Predictions of a model fitted to DFT for materials that may not exist.

| Compound | Space group | Case | Functional | Remark | Result |
|---|---|---|---|---|---|
| K3Mg8Zn9P3O26 | P2_1/c | Zn antisite on the K site | ML-HSE | further charges may be stable | (0/−) CTL above the VBM 4.01 eV |
| Al2O3/W3Nb interface, interfacial oxygen 7 nm⁻² | - | - | ML-r²SCAN | a learned potential made the glass | ideal work of separation with unrelaxed surfaces 2.03 J/m2 |
| silver sulfide(001) surface | Pnma | - | ML-r²SCAN | - | ionization potential 5.51 eV |
| Cu2GeSiAs4 | I-4 | - | ML-r²SCAN | - | estimated E_gap 0.00 eV |
| K6TeO6 | R-3 | - | ML-r²SCAN | without LO-TO splitting | ω_max(Γ) 589 cm^-1 |
| CaSr2BN3 | P4/mmm | point defect Be_B | ML-HSE | further charges may be stable | (0/−) CTL above the VBM 0.00 eV |
| CdSb2S4 | P4/mmm | carriers: electrons | ML-HSE06 with spin-orbit coupling where it matters | - | conduction-band effective mass 0.29 mₑ |
| SnInSiN3 | Pnma | at 300 K | ML-r²SCAN+rVV10 | - | isotopically pure κ_ph 10.6 W/mK |